Values estimated by a neural network for possibly hypothetical materials (not calculations)

orthorhombic RuB₂(110) covered by tetragonal Sn(110), lattice match 3 / ML-r2SCAN+rVV10 (remark: this method failed a lab check) / interface separation energy: 2.0 J/m²
monoclinic Zn(H₂PO₂)₂·H₂O (No. 14) / ML-DFT-r2SCAN / effective mass of holes: 4 m_0
orthorhombic ordered Cd₀.₅Zn₀.₅S (No. 26), indium incorporated on the zinc sublattice (InZn), under the most favorable growth conditions for the defect / ML-r2SCAN with HSE06 band edges (remark: further charges may be stable) / formation energy with the Fermi level at midgap: -0.4 eV
AlNb/a-HfSiO₄ interface / ML-DFT-r2SCAN (remark: a learned potential made the glass) / rigid work of separation: 1.2 J/m²
monoclinic Zn₂Ge₅N₈ (No. 14) / ML-DFT-r2SCAN / modulus of rigidity: 80 GPa
non-crystalline Nb₀.₅₂Ti₀.₃₃W₀.₀₈Si₀.₀₇O₂.₃₄ / ML-r2SCAN+rVV10 (remark: a learned potential made the glass) / ρ: 4.2 g/cm^3
orthorhombic Al₂Te₃ (No. 44) / ML-DFT-HSE06 / clamped-ion dielectric permittivity ε(∞): 6.9
non-crystalline SiScHfOxNy (Si:Sc:Hf = 64:30:6, O:N = 78:22) / ML-DFT-HSE06 (remark: a learned potential made the glass) / estimated Eg including tail states: 4.4 eV
tetragonal InPt₇Ge₂ (No. 139) / ML-DFT-r2SCAN / estimated Eg: 0.0 eV
orthorhombic K₂CuVTe₄ (No. 70) / ML-r2SCAN+rVV10 / compression modulus: 19 GPa
orthorhombic Na₄Li₇Cu₃SiTe₉ (No. 20) / ML-DFT-r2SCAN / compression modulus: 29 GPa
PbHf0.25Ti0.75O3/K0.5Na0.5Ta0.5Nb0.5O3 on BaHf0.25Ti0.75O3(001) / an ML model of a dielectric-dependent hybrid + spin-orbit coupling (remark: this method failed a lab check) / valence band lineup (first layer measured from the second layer): 0.8 eV
Fm-3m Li2S(111) on P-43m Cu3VS4(100) / ML-r2SCAN+rVV10 (remark: this method failed a lab check) / interface separation energy: 0.9 J/m²
trigonal Y₄O₄NF(0001) surface (No. 164) / ML-r2SCAN+rVV10 / VBM depth below vacuum: 4.5 eV
orthorhombic Ho₃(SeO₃)₄F (No. 65) / ML-DFT-r2SCAN / effective mass of holes: 3.0 m_0
tetragonal MgRu₂Si₂ (No. 127) / ML-DFT-r2SCAN / compression modulus: 195 GPa